Please note that all values here are machine-learned estimates of the indicated method's results, not actual calculations or measurements. Some random noise has been added.

What does ML-HSE06 give for the stepwise interstitial binding energy of a complex of one vacancy and four Te on adjoining lattice sites in silicon after capturing an extra C atom between lattice sites (remark: all defects neutral)? about 0.91 eV.
The ML-HSE06 functional places the binding energy (positive if they attract) (between neutral defects) for substitutional Ag next to substitutional Bi (Ag_{Ge}–Bi_{Ge}) in diamond-cubic germanium (#227) at about 1.41 eV.
The ML-HSE06 functional places the binding energy for neutral pair from neutral constituents (isolated defects minus complex) for Se substituting for Ge complexed with Cd substituting for Ge in zinc-blende Si₀.₅Ge₀.₅ (ordered alloy structure) at 1.87 eV.
The ML-HSE06 number for the binding energy of the complex (neutral defects, positive means attraction) of a silver–magnesium defect pair (Ag_i–Mg_Si) in diamond cubic Si (Fd-3m) is 1.8 eV.
ML-HSE06 puts the binding energy of the complex (energy released on pairing) for neutral defects for the platinum-hafnium pair (Pt_{i}–Hf_{Ge}) in zinc-blende Si0.5Ge0.5 (chemically ordered alloy) at 2.6 eV.
The ML-HSE06 number for the binding energy (positive if they attract) (between neutral defects) of a pair made of an interstitial Mn atom and an interstitial Mn atom in silicon is 1.5 eV.
Based on ML-HSE06, the interstitial-to-cluster binding energy for the Al_i defect trapped by a cluster of one Si substituted next to a vacancy in Ge (remark: all defects neutral) is estimated at about 5.59 eV.
Modelling a dopant-vacancy complex of composition Mg2V in diamond-cubic Ge (Fd-3m) with one Au atom in an interstitial position attached (remark: all defects neutral) with ML-HSE06, one finds that the binding energy of the added interstitial is 3.3 eV.
According to ML-HSE06, the complex binding energy (neutral pair from neutral constituents, energy cost of separating the pair) for a Co–Ru defect pair (Co_{Si}–Ru_{Si}) in zinc-blende SiGe (atomically ordered alloy) equals 0.7 eV.
